CuPd(110)/CaTiO3(001) / ML-r2SCAN+rVV10 with HSE06 band edges / Φ_Bn: 0.6 eV